This document contains no calculations or measurements, only machine-learned estimates of what each named method would give. Some random noise has been added.

The value we adopt for the surrogate HSE06 overall cluster binding energy (all species neutral, positive when more stable than the fully separated parts) of the vacancy-dopant cluster C3SiV in Ge is about 0.3 eV.
Going by surrogate HSE06, the binding energy (energy released when two neutral defects form a neutral pair) for the Mn_i defect next to a single Al atom replacing Ge in SiGe should be 1.6 eV.
Within surrogate HSE06, the neutral-pair binding energy for O at a site normally held by Si and one Co atom in place of a host Si atom side by side in SiGe comes to 1.36 eV.
Turning to a single Ni atom replacing Ge in the first coordination shell of Nb substituting for Si in SiGe (F-43m), the surrogate HSE06 binding energy (cost of moving the two defects far apart, all species neutral) amounts to about 1.9 eV.
For a cluster of one Bi substituted next to a vacancy in silicon with an interstitial Nb atom attached, the sequential binding energy (energy with which the preformed neutral cluster holds one further neutral interstitial) at the surrogate HSE06 level of theory is 2.3 eV.
The short answer is that the surrogate HSE06 sequential binding energy (energy with which the preformed neutral cluster holds one further neutral interstitial) for the complex formed when interstitial H joins a vacancy with one Al on neighbouring lattice sites in silicon is 2.4 eV.
As for a pair of adjacent defects in silicon comprising one W atom in an interstitial position and a single S atom replacing Si, the binding energy (cost of moving the two defects far apart, all species neutral) with surrogate HSE06 comes out at 0.85 eV.
The table lists the surrogate HSE06 neutral-state binding energy for the Ta_i defect and Ta at a site normally held by Ge on neighbouring sites in germanium as about 2.1 eV.
For Bi at a site normally held by Si and vanadium occupying one Ge site on neighbouring sites in SiGe, we find the surrogate HSE06 binding energy (neutral pair relative to its separate neutral parts, positive if bound) to be 0.99 eV.
We report the surrogate HSE06 defect binding energy (pair and separate parts all uncharged, positive means bound) for a defect pair in Ge with Zn occupying one Ge site next to Ba on the Ge sublattice as about 1.51 eV.
In the surrogate HSE06 description of O on the Si sublattice paired with the O_i defect at nearest-neighbour distance in SiGe (F-43m) (remark: all defects neutral), the pairwise binding energy is 1.8 eV.
This section concerns an interstitial Zr atom held at a vacancy whose nearest neighbours include three Zn in germanium, whose neutral-interstitial binding energy in surrogate HSE06 is about 2.06 eV.
Method: surrogate HSE06; property: pair stabilization energy (energy saved by combining two neutral defects into a neutral complex); structure: the nearest-neighbour configuration of one Ni atom in an interstitial position and Si on a host lattice site in germanium; value: 0.07 eV.
We report the surrogate HSE06 attachment energy (one extra neutral interstitial joining a neutral cluster, positive if bound) for the dopant-decorated vacancy Be3V in Ge with the Al interstitial attached as about 3.2 eV.
Q: What is the surrogate HSE06 neutral complex binding energy for the Pd-on-Si substitution directly beside Re occupying one Ge site in SiGe? A: about 0.7 eV.
The neutral-pair binding energy (positive when the pair is more stable than its separate neutral parts) for O substituting for Ge as a nearest neighbour of Mg substituting for Si in SiGe, according to surrogate HSE06, is 2.62 eV.
We report the surrogate HSE06 neutral-pair binding energy (positive when the pair is more stable than its separate neutral parts) for the Co interstitial immediately neighbouring Be substituting for Si in silicon as 2.4 eV.
